K₃NaHf₂O₆ (potassium sodium hafnium oxide) (space group C2/m) by ML-r²SCAN → effective mass of a hole (m*_h) 4 mₑ
RbFe(CO₃)(PuO₃) (space group R3) by ML-r²SCAN+U+rVV10 → bulk elastic modulus 84 GPa
amorphous P52Sn48 oxide by ML-r²SCAN+rVV10 (remark: a learned potential made the glass) → ΔE_f -2.1 eV per atom
Fr₂InAu₂Cl₉ (francium indium gold chloride) (space group C2/m) by ML-r²SCAN+rVV10 → effective mass of a hole (m*_h) 1.8 mₑ
Na₄Mn₂Te₃Mo₂Se₇ (space group P1̄) by ML-HSE06 → ε_∞ 9
YZr₄InN (yttrium zirconium indium nitride) (space group P4/nmm) by ML-r²SCAN → room-temperature resistivity 66 μΩ·cm
Rb₁₆K₇CrRh₈Cl₄₈ (space group P1) by ML-HSEsol → formation energy from the elements -1.6 eV per atom
TiIr₃/β-Ga₂O₃(2̄01) Schottky junction by ML-r²SCAN with HSE06 band edges (remark: this method failed a lab check) → electron injection barrier 0.2 eV